Estimated by a model fitted to DFT

| Formula | Functional | Remark | Work of separation [J/m²] |
|---|---|---|---|
| ZrGe (010) [Pnma]/Tc (0001) [P6_3/mmc] | ML-r2SCAN+rVV10 | - | 3.64 |
| PaIr3 (110) [Pm-3m]/SrY2O4 (100) [Pnma] | ML-r2SCAN+rVV10 | this method failed a lab check: work of separation | 1.53 |
| I-42m Cu2ZnGeS4(001) on Pmc21 AlGaN2(100) [wurtzite (11-20)] | ML-r2SCAN+rVV10 | - | 1.48 |
| LaCu2 (10-11) [P6/mmm]/Na (111) [Im-3m] | ML-r2SCAN+rVV10 | - | 0.93 |
| P4/mmm CoPt(100) on P42/m PdS(110) | ML-r2SCAN+rVV10 | this method failed a lab check: work of separation | 2.17 |
| BaTiO3 (100) [P4mm]/CdCN2 (01-12) [R-3m] | ML-r2SCAN+rVV10 | - | 0.67 |
| SrCl2 (111) [Fm-3m]/KNO3 (11-20) [R3m] | ML-r2SCAN+rVV10 | - | 0.28 |
| Pb (110) [Fm-3m]/ScNi2 (110) [Fd-3m] | ML-r2SCAN+rVV10 | - | 2.33 |
| Immm Nb3B4(001) on I4/mcm Ta2B(101) | ML-r2SCAN+rVV10 | - | 5.03 |
| BN (110) [F-43m]/ZrS2 (0001) [P-3m1] | ML-r2SCAN+rVV10 | - | 0.3 |
| RuGe (100) [P2_13]/YTaO4 (11-1) [P2/c] | ML-r2SCAN+rVV10 | - | 0.98 |
| Fd-3m LiZn(110) on I-42d CuAlTe2(103) | ML-r2SCAN+rVV10 | this method failed a lab check: work of separation | 1.28 |
| BaZrN2 (001) [P4/nmm]/GaO2H (100) [Pnma] | ML-r2SCAN+rVV10 | - | 0.66 |
| TaIr3 (111) [Pm-3m]/Tc (0001) [P6_3/mmc] | ML-r2SCAN+rVV10 | - | 6.06 |
| Re (0001) [P6_3/mmc]/La2O2Te (101) [I4/mmm] | ML-r2SCAN+rVV10 | this method failed a lab check: work of separation | 0.81 |
| SrF2 (110)/TiAl (101) interface | ML-r2SCAN+rVV10 | this method failed a lab check: a work of adhesion's change between two substrates | 0.65 |